Surrogate-model predictions for known or invented materials (not calculations):

We ran ML-r²SCAN and HSE06 on pyrochlore thulium stannate and found that its static dielectric constant κ is 19.6.

We ran ML-r²SCAN, with HSE06's ε∞ on Lu4W4SiO20 [I41/a] and found that its static dielectric constant κ is 13.4.

We ran ML-r²SCAN and r²SCAN+rVV10 on CuZn2GaS4 [#82] and found that its static dielectric constant κ is 8.9.

When MgBe7Se8 [F-43m] is calculated with ML-r²SCANh, the static dielectric constant κ is 7.4.

When Si2Ni3SnB3O12 [Pc] is calculated with ML-r²SCAN+U, with HSE06's ε∞, the static dielectric constant κ is 10.4.

We ran ML-r2SCAN meta-GGA on Rb3Li4VO6 [#29] and found that its static dielectric constant κ is 8.8.

We ran ML-r²SCAN and HSE06 on CuMg9O10 [C2/m] and found that its static dielectric constant κ is 10.8.

When FeGa2Se4 [P-42m] is calculated with ML-r2SCAN meta-GGA, the static dielectric constant κ is 10.3.

When CuNi2O3 [#15] is calculated with ML-r²SCAN+U, with HSE06's ε∞, the static dielectric constant κ is 11.9.

We ran ML-r2SCAN meta-GGA on CdAl4As4Se [R3m] and found that its static dielectric constant κ is 10.2.

We ran ML-r2SCAN meta-GGA on Si41C39 [#8] and found that its static dielectric constant κ is 10.0.

When TlGeAsO6 [P321] is calculated with ML-r²SCAN+rVV10 and HSE06, the static dielectric constant κ is 12.8.

When BaPbTi2O6 [#186] is calculated with ML-r²SCAN+U+rVV10, with HSE06's ε∞, the static dielectric constant κ is 75.

We ran ML-r2SCAN meta-GGA on Sr3HfAl2Te8S6 [#146] and found that its static dielectric constant κ is 16.2.

When Li2CaLuMgAlN4 [#11] is calculated with ML-r2SCAN meta-GGA, the static dielectric constant κ is 19.6.

When CaSnAs2 [#122] is calculated with ML-HSEsol, the static dielectric constant κ is 14.3.